# ML estimates for materials that may not exist (not simulated directly)

crystal, theory, remark, "effective gate work function φm,eff [eV]"
crystalline Ta3Ru on amorphous Al2O3 with 4.5 O/nm² between them, ML-DFT-r2SCAN, a learned potential made the glass; this method failed a lab check, 4.2
crystalline Ni3Ti on an amorphous ZrO2 substrate, ML-DFT-r2SCAN, a learned potential made the glass; this method failed a lab check, 4.0
"largely disordered BeIr on an amorphous Al2O3 substrate, with 2 interfacial O atoms per nm²", ML-DFT-r2SCAN, a learned potential made the glass; this method failed a lab check, 4.6
Sb3Zr on an amorphous ZrO2 substrate, ML-DFT-r2SCAN, a learned potential made the glass; this method failed a lab check, 4.2
CoRu on an amorphous SiO2 substrate, ML-DFT-r2SCAN, a learned potential made the glass; this method failed a lab check, 4.4
V3Ta on an amorphous ZrO2 substrate, ML-DFT-r2SCAN, a learned potential made the glass; this method failed a lab check, 3.9
"Rh3Co on an amorphous HfO2 substrate, with 7 interfacial O atoms per nm²", ML-DFT-r2SCAN, a learned potential made the glass; this method failed a lab check, 5.7
Ta3Zr on amorphous HfO2 with 2 O/nm² between them, ML-DFT-r2SCAN, a learned potential made the glass; this method failed a lab check, 3.7
"SbTa on an amorphous HfO2 substrate, with 4.5 interfacial O atoms per nm²", ML-DFT-r2SCAN, a learned potential made the glass; this method failed a lab check, 4.6
InFe on an amorphous ZrO2 substrate, ML-DFT-r2SCAN, a learned potential made the glass; this method failed a lab check, 4.1
WZr on amorphous ZrO2 with 2 O/nm² between them, ML-DFT-r2SCAN, a learned potential made the glass; this method failed a lab check, 3.7
Ru3Tl on an amorphous HfO2 substrate, ML-DFT-r2SCAN, a learned potential made the glass; this method failed a lab check, 4.2
"Ru3Ti on an amorphous HfO2 substrate, with 4.5 interfacial O atoms per nm²", ML-DFT-r2SCAN, a learned potential made the glass; this method failed a lab check, 4.5
"crystalline Ta3HfN4 on an amorphous HfO2 substrate, with 4.5 interfacial O atoms per nm²", ML-DFT-r2SCAN, a learned potential made the glass; this method failed a lab check, 4.5
"crystalline Ni3TiC4 on an amorphous HfO2 substrate, with 4.5 interfacial O atoms per nm²", ML-DFT-r2SCAN, a learned potential made the glass; this method failed a lab check, 4.2
"CrMn on an amorphous ZrO2 substrate, with 7 interfacial O atoms per nm²", ML-DFT-r2SCAN, a learned potential made the glass; this method failed a lab check, 4.6
ZnSi on an amorphous Al2O3 substrate, ML-DFT-r2SCAN, a learned potential made the glass; this method failed a lab check, 4.0
largely disordered CrHf on an amorphous Al2O3 substrate, ML-DFT-r2SCAN, a learned potential made the glass; this method failed a lab check, 3.5
Ta3Cr on an amorphous ZrO2 substrate, ML-DFT-r2SCAN, a learned potential made the glass; this method failed a lab check, 3.9
crystalline MoTaN2 on an amorphous SiO2 substrate, ML-DFT-r2SCAN, a learned potential made the glass; this method failed a lab check, 4.7
CdBa on an amorphous ZrO2 substrate, ML-DFT-r2SCAN, a learned potential made the glass; this method failed a lab check, 3.5
CoZr on an amorphous HfO2 substrate, ML-DFT-r2SCAN, a learned potential made the glass; this method failed a lab check, 3.5
crystalline Ta3Ni on an amorphous HfO2 substrate, ML-DFT-r2SCAN, a learned potential made the glass; this method failed a lab check, 3.8
La3Cr on an amorphous Al2O3 substrate, ML-DFT-r2SCAN, a learned potential made the glass; this method failed a lab check, 3.4
Hf3Cd on an amorphous SiO2 substrate, ML-DFT-r2SCAN, a learned potential made the glass; this method failed a lab check, 3.7
V3Ba on an amorphous ZrO2 substrate, ML-DFT-r2SCAN, a learned potential made the glass; this method failed a lab check, 3.6
CaMo on an amorphous HfO2 substrate, ML-DFT-r2SCAN, a learned potential made the glass; this method failed a lab check, 3.3
AgSn on an amorphous HfSiO4 substrate, ML-DFT-r2SCAN, a learned potential made the glass; this method failed a lab check, 4.4
Ti3Rh on an amorphous HfSiO4 substrate, ML-DFT-r2SCAN, a learned potential made the glass; this method failed a lab check, 3.9
"Ta3Hf on an amorphous ZrO2 substrate, with 2 interfacial O atoms per nm²", ML-DFT-r2SCAN, a learned potential made the glass; this method failed a lab check, 3.8
Ru3Os on amorphous HfO2, ML-DFT-r2SCAN, a learned potential made the glass; this method failed a lab check, 4.4
"Ir3W on an amorphous HfO2 substrate, with 2 interfacial O atoms per nm²", ML-DFT-r2SCAN, a learned potential made the glass; this method failed a lab check, 4.8